# Surrogate-model predictions for real and hypothetical materials (not calculations)

GaZrIr₂ in Fm3̄m | ML-r2SCAN (remark: without LO-TO splitting) | ω_max(Γ) 203 cm⁻¹
YPb3 on ZnO(0001) | ML-r2SCAN | interfacial energy σ -2.17 J m-2
Ta₂AlC/Ge(111) stack | ML-r²SCAN with HSE06 band edges (remark: this method failed a lab check) | n-type Schottky barrier 0.48 eV
ScPt(110)/SrH₂(100) | ML-r²SCAN+rVV10 (remark: this method failed a lab check) | work of separation W_sep 1.36 J m-2
PdNa₂TeS (712̄) in Cm, from the bulk band edges | ML-HSE06 | ionisation energy 4.91 eV
amorphous InGePSe (atomic ratio In:Ge:P:Se = 5:6:47:42) | ML-r²SCAN+rVV10 (remark: a learned potential made the glass) | formation energy per atom -0.05 eV per atom
Fm-3m TaN(100) on Pm-3m Sr3BiN(110) | ML-r²SCAN+rVV10 with HSE06 band edges (remark: this method failed a lab check) | n-type Schottky barrier 0.78 eV
AlAs/InGaAs (In fraction 0.625) heterojunction, strained to GaAs (001) | ML-HSE06 + spin-orbit coupling (remark: this method failed a lab check) | hole barrier from AlAs into In₀.₆₂₅Ga₀.₃₇₅As -0.79 eV
OsSb₂(110)/Te₄O₉(0001) | ML-r²SCAN+rVV10 (remark: this method failed a lab check) | work of separation W_sep 0.42 J m-2
Al₂SiS₅ in Pnma, Mg substituting for Al (Mg_{Al}) | ML-r²SCAN with HSE06 band edges (remark: further charges may be stable) | (0/1−) thermodynamic transition level above the valence band edge 0.97 eV
Ge/SiGe (Ge fraction 0.15625) heterojunction, strained to Si₀.₇₅Ge₀.₂₅ (110) | ML-HSE06 + spin-orbit coupling (remark: this method failed a lab check) | electron barrier from Ge into Si₀.₈₄₃₇₅Ge₀.₁₅₆₂₅ -0.22 eV
AcCeCs₂S₄ in P2/m | ML-r²SCAN and r²SCAN+rVV10 | static ε_r 11.6
NiHfBC (112) in P4/nmm | ML-r2SCAN | E_ads(Cl) from r2SCAN -2.25 eV
In₄Se₃(010) with a Ti₅Se₄(110) overlayer | ML-r²SCAN+rVV10 with HSE06 band edges (remark: this method failed a lab check) | n-type Schottky barrier -0.04 eV
HfInAg₃O₅ in Cm | ML-r2SCAN | electron effective mass 0.48 mₑ
amorphous SiO₂/HfO₂ gate stack with 50% Ba–50% Sm oxide dipole layer | ML-r2SCAN (remark: a learned potential made the glass; this method failed a lab check; the HfO2 is largely crystalline) | threshold-voltage change (ΔV_TH) -1.003 V
BiBaO₂Cl (221) in Cmcm | ML-r²SCAN+rVV10 | ionisation energy 5.12 eV
SnZnCu₂Se₄ in I4̄, Sb substituting for Sn (Sb_{Sn}) | ML-r²SCAN with HSE06 band edges (remark: further charges may be stable) | (1+/0) thermodynamic transition level above the valence band edge 0.53 eV
Ba₅Zn₂In₃Ge₅Pd₁₀ in P4/nmm | ML-r2SCAN | G-modulus 20.5 GPa
In₀.₃₇₅Al₀.₄₃₇₅Ga₀.₁₈₇₅As/InAsP (P fraction 0.3125) heterojunction, strained to InAs₀.₆₂₅P₀.₃₇₅ (001) | ML-HSE06 + spin-orbit coupling (remark: this method failed a lab check) | hole barrier from In₀.₃₇₅Al₀.₄₃₇₅Ga₀.₁₈₇₅As into InAs₀.₆₈₇₅P₀.₃₁₂₅ 0.03 eV
Ru₅Sc₆Sb in Immm | ML-r2SCAN | ħω_p 3.60 eV
Sn₁₂GdSr₂KO₁₆ in P3 | ML-r2SCAN | estimated bandgap 1.97 eV
CuCdNd₂S₄ in Ama2, missing Cu atom (v_{Cu}) | ML-r²SCAN with HSE06 band edges (remark: further charges may be stable; 4f levels left out) | (0/1−) thermodynamic transition level above the valence band edge 0.10 eV
Rh(111) on Al2O3(0001) (corundum structure) | ML-r²SCAN+rVV10 with HSE06 band edges | n-type Schottky barrier 5.66 eV
amorphous Si52Al48 oxynitride with 38% N | ML-r2SCAN (remark: a learned potential made the glass) | formation energy per atom -2.22 eV per atom
AgNbO₃/K₀.₅Na₀.₅Nb₀.₅Sb₀.₅O₃ heterojunction, strained to KTaO₃ (001) | an ML model of a dielectric-dependent hybrid + spin-orbit coupling (remark: this method failed a lab check) | electron barrier from AgNbO₃ into K₀.₅Na₀.₅Nb₀.₅Sb₀.₅O₃ 1.12 eV
InAl₃ (041) in Cmcm | ML-r²SCAN+rVV10 | E_surf 0.79 J m-2
amorphous CrSi (atomic ratio Cr:Si = 33:67, ρ = 2.384 g/cm³) | ML-r²SCAN+rVV10 (remark: a learned potential made the glass) | formation energy per atom 0.22 eV per atom
Li₃Cs₃Si₄Se₅S₂ in P2₁/m | ML-r2SCAN | bulk modulus 18.7 GPa
InNb₂Y in Cmcm | ML-r²SCAN, quasi-harmonic to first order | r²SCAN orientation-averaged coefficient of linear thermal expansion at 300 K 9.0 ×10⁻⁶ K⁻¹
Ga₂MgTeO₆ in C2/c | ML-HSE06 | high-frequency dielectric constant 3.77
Pb(001) in contact with rhombohedral oxyfluoride-structured YOF(0001) | ML-r²SCAN+rVV10 with HSE06 band edges | n-type Schottky barrier 2.85 eV